Estimates, from a fitted model

For each compound: ML-estimated high-frequency dielectric constant; ML-estimated volume per atom [Å³ per atom]; ML-estimated ΔH_f [eV/atom]; ML-estimated thermal conductivity [W/(m K)]
NaTm2H7 is 4.77 10.4 -0.53 4.16
BaH4 is 3.37 13.9 -0.43 3.81
Bi1.25Cl0.75TeSe2 is 13.0 29 -0.35 0.55
AgSbTeSe2 is 19.6 26 -0.18 0.413
K0.25Rb0.75Br is 2.35 40 -2.03 1.78
CaMg3O12Si4 is 2.65 10.9 -3.27 3.94
InCu2Au2F13 is 2.66 14.0 -1.61 1.31
Mg0.33Nb1.67Pb1.83O6.39 is 5.7 13.9 -2.32 1.09